Predictions of a model fitted to DFT for known or invented materials

ML-r2SCAN+rVV10 with HSE06 band edges predicts that the BaO-terminated BaZrO3(001)/Cr(110) interface has a φBn of 1.04 eV.
ML-r2SCAN+rVV10 gives a (001)-oriented GeS2 surface [#137] a γ_surf of 0.13 J m⁻².
ML-r2SCAN+rVV10 gives Cu2ZnSiTe4(001) on top of P(010) (remark: this method failed a lab check) a W_sep of 0.47 J m⁻².
ML-r2SCAN+rVV10 predicts that monolayer BiOCl on Ni(100) has a work of adhesion W_adh for rigid separation of 0.72 J m⁻².
ML-DFT-r2SCAN predicts that Cd2Ag [#71] has a formation enthalpy of -0.02 eV atom⁻¹.
ML-DFT-PBEsol predicts that InSr2SbP [#11] has a G of 15.5 GPa.
ML-r2SCAN+rVV10 predicts that Ia-3 Ho2O3(110) on I-4 Cu2ZnSnS4(100) (remark: this method failed a lab check) has a W_sep of 0.71 J m⁻².
ML-r2SCAN+rVV10 gives Ni17HfB6P7 [#174] a bulk modulus K of 231 GPa.
ML-r2SCAN+U predicts that HgMn(SeO4)2 [C2/m] has a formation enthalpy of -0.98 eV atom⁻¹.
ML-r2SCAN+rVV10 predicts that ordered Ba4SbAsBr1.5Cl0.5 [#62] has a me* of 0.54 m_0.
ML-DFT-r2SCAN predicts that Al2ZnGeSe6 [#18] has an electronic dielectric permittivity εel (r2SCAN meta-GGA) of 6.00.
ML-r2SCAN+rVV10 with HSE06 band edges predicts that P63/mmc Hf(0001) on I4/m XeIF7(001) (remark: this method failed a lab check) has a φBn of 1.37 eV.
ML-DFT-r2SCAN gives Hf2TlNaK2O6 [#8] a bulk modulus K of 86 GPa.
ML-HSE06 + SOC predicts that the junction between GaN and InP, pseudomorphic on InP(001) (remark: this method failed a lab check) has a valence band offset ΔEv (positive if lower in the second layer) of -0.17 eV.
ML-r2SCAN+rVV10 with HSE06 band edges predicts that R-3m Cs2O(0001) on Fm-3m ZrO2(110) has a valence band offset ΔEv (positive if lower in the substrate) of 3.84 eV.
ML-r2SCAN+rVV10 with HSE06 band edges predicts that Cu3NbSe4(100) on an AgCl(110) substrate has a valence band offset ΔEv (positive if lower in the substrate) of 0.51 eV.